Estimates, from a fitted model

Columns: ML-estimated dielectric constant; ML-estimated mean atomic volume [Å³ per atom]; ML-estimated thermal expansion coefficient [10⁻⁶/K]; ML-estimated band gap [eV]; ML-estimated enthalpy of formation [eV per atom]
MgSr3Sb2O9 = 16.3, 12.84, 10.5, 4.34, -2.66
tetragonal PbSn0.14Ti0.86O3 (P4mm, #99) = 176, 12.97, 6.5, 3.71, -2.40
Sr4NdB3O10 = 11.0, 13.95, 9.7, 5.77, -3.23
GeC (P63mc) = 10.1, 11.87, 3.3, 2.80, 0.12
Sr5Ta2Nb2Se15 = 30.8, 25.4, 15.8, 0.90, -1.42
Hf0.9Y0.1O1.943 = 23.7, 11.63, 7.6, 5.75, -3.86
Ba2HoNbCe0.018O5.34Se0.7 = 33.2, 16.70, 9.2, 2.42, -3.27
hafnium disulfate = 12.6, 11.52, 9.5, 6.01, -2.14
ScBr3 = 7.3, 30.5, 23.6, 3.95, -1.99
Mn3In3TeH3O14 = 15.8, 10.35, 9.3, 2.10, -1.69
BP0.99Sb0.01 = 9.4, 11.83, 3.1, 2.10, -0.56
In2As3H3O9 = 8.2, 13.16, 19.9, 4.20, -1.40
Sc2Ti3O9 = 29.0, 11.46, 8.1, 3.47, -3.51
Ba0.95Sr0.05O = 49.1, 21.1, 16.4, 4.22, -2.86
Ba2BNbO6 = 24.7, 14.46, 10.1, 3.53, -3.13
Al0.89In0.11N = 9.8, 10.94, 4.3, 4.88, -1.45
YMgO3 = 15.5, 11.53, 10.1, 5.38, -3.32
YTi0.9Si0.1TaO6 = 27.1, 12.01, 6.6, 3.70, -3.44
MgRe6O13 = 18.9, 10.85, 4.9, 0.75, -1.68
PrSbO4 = 15.1, 13.54, 7.9, 3.75, -2.65
TiAsI (Pmmn) = 20.0, 26.1, 18.1, 0.33, -0.83
As2OSi2 = 10.4, 20.2, 8.1, 2.00, -0.84
Ca4ScB3O10 = 10.7, 11.94, 7.1, 6.10, -3.28
Ba3Ca3Ta2I4O21 = 15.8, 15.53, 16.0, 3.72, -2.27
La1.32Dy0.68O3 = 18.7, 16.86, 9.9, 5.01, -3.79
Sr2Eu2Fe4O11 = 26.5, 12.20, 11.1, 1.68, -2.53
Ba1.92Nd0.0388Pr0.0012Ce0.04MgGe2O7 = 8.8, 16.21, 10.0, 5.20, -2.74
CaNa2Nb2O7 = 34.6, 12.72, 13.9, 3.73, -2.85
tetragonal CoNdSe4Sr (I4/mmm, #139) = 15.8, 25.2, 14.3, 1.03, -1.55
Tl3Se3N = 20.5, 27.0, 24.7, 1.11, -0.08
Gd5La3Se12 = 20.7, 26.3, 13.0, 1.50, -2.15
Al0.72Sc0.28N = 15.2, 11.12, 4.6, 4.94, -1.71